Machine-learned estimates follow: all values approximate what the named method would give, and none is a calculation or measurement. Some random noise has been added.

Question: For a single tungsten interstitial at the boundary between Si(100) and a film of Yb (remark: an idealized interface), what is the segregation energy (dopant energy at the best interface site minus that inside the semiconductor) in ML-estimated r²SCAN? Answer: -1.2 eV.
For an extra boron atom between lattice sites at the interface of SiGe(110) with an overlayer of Gd3Si5 (remark: an idealized interface), the segregation energy (final minus initial energy as the dopant leaves the semiconductor interior for the best interface site) expected from ML-estimated r²SCAN is about -4.40 eV.
Entry for indium at a site normally held by Ge at the TaGe2/Ge(111) interface (remark: an idealized interface): ML-estimated r²SCAN segregation energy (final minus initial energy as the dopant leaves the semiconductor interior for the best interface site) = -1.08 eV.
The value we adopt for the ML-estimated r²SCAN segregation energy (best interface site versus semiconductor bulk, negative values favour pile-up) of a single tungsten interstitial at an interface site in the IrSn/Si(100) stack (remark: an idealized interface) is -2.4 eV.
For the silver interstitial at the interface between WSi2 (MoSi2 type) and Ge(110) (remark: an idealized interface), ML-estimated r²SCAN gives the best-site segregation energy as -2.0 eV.
If ML-estimated r²SCAN is used for the TiN (rock salt)/Ge(100) interface with a single aluminum atom replacing Ge (remark: an idealized interface), the resulting segregation energy per dopant atom is -0.20 eV.
In the ML-estimated r²SCAN description of scandium at an interstitial site at the buried interface of Au-covered Si(111) (remark: an idealized interface), the segregation energy (minimum dopant energy over interface sites minus its energy within the semiconductor) is -3.31 eV.
The entry for the BaSi (relaxed from COD 2311051)/Si(100) heterointerface hosting one aluminum atom in an interstitial position (remark: an idealized interface) records the ML-estimated r²SCAN segregation energy (best interface site versus semiconductor bulk, negative values favour pile-up) as about -2.44 eV.
The ML-estimated r²SCAN bulk-to-interface transfer energy (dopant energy at the best interface site minus that in the semiconductor) for an interface between V4As3 (relaxed from COD 1527137) and Si(111) containing interstitial vanadium (remark: an idealized interface) is -1.9 eV.
